# ML estimates for real and hypothetical materials

PdSeBr2 (P-1) was studied in ML-r2SCAN + spin-orbit coupling, where its linear spin-splitting coefficient of the conduction band equals 0.0000 eV Å. N on O's site in Sr4Cu2O7 (P21/c) was studied in ML-hybrid DFT (HSE06) (remark: further charges may be stable), where its E_c − ε(+1/0) equals 1.08 eV. Ca2Zn2Ga (Cmme) was studied in ML-DFT (r2SCAN), where its longitudinal wave velocity equals 4.50 km/s. La2ScCo2B2N3 (I4/mmm) was studied in ML-DFT (r2SCAN), where its solar absorptance at zero transmittance equals 57.5 %. Within ML-DFT (r2SCAN), CrCo3Ag3 (Immm) is found to have an ε_2 at 633 nm of 21.7. Within ML-DFT (r2SCAN), K5YW6O22 (C2) is found to have a hole DOS effective mass of 11.7 m0. Within ML-r2SCAN+rVV10 shifted to the HSE06 gap, U2P4Se3S9 (P4_2/m) is found to have a photovoltaic efficiency limit of a 0.5 μm film from direct optical transitions of 15.0 %. MnBi2Se2Te2 (C2/m) (at 300 K) was studied in ML-DFT (r2SCAN), where its heat-capacity-weighted anharmonic phonon linewidth as a percentage of frequency equals 4.61. Within ML-DFT (r2SCAN), Y3Mg2Sc4Nb2Ge (Cmc2_1) is found to have a N(E_F) of 0.86 per eV per atom. Mg7Ge6 (Pnma) was studied in ML-DFT (r2SCAN), where its resistivity–mean free path product along the best axis equals 18.3 ×10⁻¹⁶ Ω m². Ti3SnB (Pm-3m) was studied in ML-DFT (r2SCAN), where its DOS at the Fermi level equals 0.630 per eV per atom. GeV4Se8 (F-43m) was studied in ML-DFT (r2SCAN), where its Pugh's ratio B/G equals 1.62. ZrVS4 (C2/m) was studied in ML-r2SCAN+rVV10, where its imaginary part of the dielectric constant due to interband transitions at 1.5 eV equals 7.4. FeHfO3 (Pnma) was studied in ML-r2SCAN+rVV10, where its D_calc equals 8.43 g/cm³. Within ML-DFT (r2SCAN), Hf5Sc6Zn13In9Ir (P4mm) is found to have a −Re(ε)/Im(ε) at a wavelength of 633 nm of 0.07. KMgAs3O9 (P-6c2) was studied in ML-DFT (r2SCAN), where its speed of sound (transverse waves) equals 3.07 km/s.